Machine-learning estimates, not calculations

At the ML-estimated r2SCAN+rVV10 level, cubic Li(100)/rhombohedral RbSmO2(10-11) (remark: this method failed a lab check: work of separation) shows a work of separation W_sep of 0.6 J/m².
At the ML-estimated r2SCAN+rVV10 level, cubic NiSi2(110)/cubic Nb3Au(110) shows a work of separation W_sep of 4.5 J/m².
At the ML-estimated r2SCAN+rVV10 level, cubic ErMg(111)/orthorhombic Cu3Al(100) shows a work of separation W_sep of 2.7 J/m².
According to ML-estimated r2SCAN+rVV10, Ta(110) on rock salt-structured ScN(001) (remark: this method failed its lab check) has a work of separation W_sep of 2.3 J/m².
According to ML-estimated r2SCAN+rVV10, cubic YSe(100)/tetragonal Ta2Si(101) has a work of separation W_sep of 2 J/m².
According to ML-estimated r2SCAN+rVV10, tetragonal NbAs(103)/monoclinic Al2O3(100) (remark: this method failed a lab check: work of separation) has a work of separation W_sep of 0.4 J/m².
According to ML-estimated r2SCAN+rVV10, rhombohedral Y2C(10-14)/tetragonal HfO2(100) (remark: this method failed a lab check: work of separation) has a work of separation W_sep of 2.5 J/m².
At the ML-estimated r2SCAN+rVV10 level, monoclinic Pt3Si(10-1)/cubic ScPt3(110) shows a work of separation W_sep of 3.7 J/m².